Predictions of a model fitted to DFT for known or invented materials.

Na2BaGeF8 in P-1, no. 2 by ML-r2SCAN shifted to the HSE06 gap => Δn at 589 nm 0.0130